a-SiO2/a-HfO2 interface with Ac–Dy oxide interlayer (cation ratio 75:25) by ML-r2SCAN (remark: a learned potential made the glass; this method failed a lab check; the HfO2 is largely crystalline) -> threshold voltage shift -0.550 V